Approximate values: calculated results with some random noise added.

Note on substitutional Cd on the Al or Ga site at the Al0.25Ga0.75As/GaAs(001) heterointerface (1.56×10¹⁴ per cm²): ΔE (substituting for Ga in Al0.25Ga0.75As atomic layer 2, relative to the main interface site) with approximate HSE is 0.0 eV.
The approximate r²SCAN result for the energy at the P site in the seventh atomic layer of In0.5Ga0.5P relative to the main interface site of In0.5Al0.5P on (001) In0.5Ga0.5P with S substitution for P at the interface (1.55×10¹⁴ per cm²) is about 0.0 eV.
For the energy difference (P site in the 3rd atomic plane of In0.5Ga0.5P minus main interface site) of In0.5Al0.5P on (001) In0.5Ga0.5P with Sb substitution for P at the interface (1.55×10¹⁴ per cm²), approximate r²SCAN yields about 0.0 eV.
The short answer is that the approximate r²SCAN energy change on moving the impurity from the main interface site to a substitutional site in the second atomic layer of Si for the Ge/Si(110) heterojunction with Bi on an interfacial Ge or Si site (1.59×10¹⁴ per cm²) is 0.1 eV.
For N in place of Ge or Si at the interface of Ge on Si0.25Ge0.75(001) (1.59×10¹⁴ per cm²) (remark: another sort of site lies lower; the alloy is an ordered stand-in), the ΔE (substituting for Ge in bulk Si0.25Ge0.75, relative to the main interface site) at the approximate r²SCAN level of theory is 0.0 eV.
The predicted ΔE (substituting for N in bulk Al0.25Ga0.75N, relative to the main interface site) for Bi in place of N at the interface of Al0.25Ga0.75N on GaN(0001) (2.85×10¹⁴ per cm²), using approximate HSE, is 0.4 eV.
Evaluating the energy to move the impurity from the main interface site to the Ga site in the fourth atomic layer of GaAs for substitutional Mg on the Ga or In site at the In0.5Ga0.5P/GaAs(001) heterointerface (1.56×10¹⁴ per cm²) with approximate r²SCAN gives about 0.12 eV.
Based on approximate r²SCAN, the relative energy when substituting for Si in the bulk-like region of Si (main interface site = 0) for substitutional Zn on Ge or Si sites at the Si0.5Ge0.5/Si(001) interface (1.69×10¹⁴ per cm²) (remark: the alloy is an ordered stand-in) is estimated at about 0.42 eV.
The short answer is that the approximate r²SCAN ΔE (substituting for N in bulk Al0.25Ga0.75N, relative to the main interface site) for Al0.25Ga0.75N on (0001) GaN with P substitution for N at the interface (2.85×10¹⁴ per cm²) is about 0.28 eV.
The ΔE (substituting for As in bulk In0.5Ga0.5As, relative to the main interface site) for substitutional Sb on the As or P site at the In0.5Ga0.5As/InP(001) heterointerface (1.43×10¹⁴ per cm²), according to approximate HSE, is about 0.0 eV.
